Machine-learning estimates, not calculations

tetragonal MgGeAs2 (110)/orthorhombic BaCu2Se2 (100)
functional: ML-predicted r2SCAN+rVV10
ideal work of separation: 1.16 J m-2